Machine-learning estimates, not calculations

According to ML-predicted r2SCAN+rVV10, the TiAl(101)/RbDyS2(10-14) interface (remark: this method failed a lab check: work of separation) has a work of separation of 1.4 J/m².
At the ML-predicted r2SCAN+rVV10 level, the Hf2S(10-12)/rhombohedral GeTe(11-20) interface (remark: this method failed a lab check: work of separation) shows a work of separation of 2.6 J/m².
According to ML-predicted r2SCAN+rVV10, the TaO2(110)/GaP(111)B interface (remark: this method failed a lab check: work of separation) has a work of separation of 0.7 J/m².
According to ML-predicted r2SCAN+rVV10, the Mo2N(100)/Ho(10-10) interface has a work of separation of 3.4 J/m².
According to ML-predicted r2SCAN+rVV10, P6/mmm LaCu2(10-11) on Fm-3m TbTe(100) has a work of separation of 1.3 J/m².
According to ML-predicted r2SCAN+rVV10, a Cu(111)/B-terminated W2B(001) (CuAl2 type) stack (remark: this method has passed no lab check, and failed one on pairs that react) has a work of separation of 3.5 J/m².
According to ML-predicted r2SCAN+rVV10, the ScNi2(111)/hexagonal MoTe2(0001) interface (remark: this method failed a lab check: work of separation) has a work of separation of 1.4 J/m².
At the ML-predicted r2SCAN+rVV10 level, the Mo(110)/Sr2Ta2O7(010) interface (remark: this method failed a lab check: work of separation) shows a work of separation of 1.1 J/m².
At the ML-predicted r2SCAN+rVV10 level, Im-3m Nb(100) on Pn-3m Ag2O(100) (remark: this method failed a lab check: work of separation) shows a work of separation of 5.7 J/m².
At the ML-predicted r2SCAN+rVV10 level, I4/mcm Ta5Ge3(110) on R3m InSe(0001) (remark: this method failed a lab check: work of separation) shows a work of separation of 1.8 J/m².
At the ML-predicted r2SCAN+rVV10 level, Pa-3 RuSe2(100) on F-43m GaSb(100) shows a work of separation of 1.4 J/m².
According to ML-predicted r2SCAN+rVV10, the Yb(110)/BaF2(110) interface (remark: this method failed a lab check: work of separation) has a work of separation of 0.8 J/m².
At the ML-predicted r2SCAN+rVV10 level, the Ta3AlC2(0001)/SrSe(100) interface (remark: this method failed a lab check: work of separation) shows a work of separation of 1.2 J/m².
According to ML-predicted r2SCAN+rVV10, the Nb(111)/ZnO2H2(010) interface (remark: this method failed a lab check: work of separation) has a work of separation of 2.6 J/m².
According to ML-predicted r2SCAN+rVV10, the Ag3Sn(100)/Hf3Si2(111) interface has a work of separation of 2.7 J/m².
At the ML-predicted r2SCAN+rVV10 level, the TmTl(111)/RbYS2(10-14) interface (remark: this method failed a lab check: work of separation) shows a work of separation of 1 J/m².
At the ML-predicted r2SCAN+rVV10 level, the Ta(111)/Ni3Sn4(001) interface shows a work of separation of 3.3 J/m².
According to ML-predicted r2SCAN+rVV10, the Ba3TiS5(001)/LaSeF(10-10) interface has a work of separation of 0.9 J/m².
At the ML-predicted r2SCAN+rVV10 level, Fm-3m ThN(100) on I41/amd Mo2N(001) shows a work of separation of 2.4 J/m².
According to ML-predicted r2SCAN+rVV10, Os(0001) on Ta-ended Ta2N(10−11) (ε-Fe2N structure) (remark: this method has passed no lab check, and failed one on pairs that react) has a work of separation of 5.5 J/m².
According to ML-predicted r2SCAN+rVV10, the SrTe(100)/Cs2TeBr6(100) interface has a work of separation of 0.2 J/m².
According to ML-predicted r2SCAN+rVV10, the HfH2(101)/BaI2(100) interface (remark: this method failed a lab check: work of separation) has a work of separation of 0.4 J/m².
According to ML-predicted r2SCAN+rVV10, the Ir2Si(001)/Pt5Se4(001) interface has a work of separation of 2 J/m².
At the ML-predicted r2SCAN+rVV10 level, a Ti(0001)/SiO2(101) (α-cristobalite structure) stack (remark: this method failed a lab check: a work of adhesion's change between two substrates) shows a work of separation of 1.8 J/m².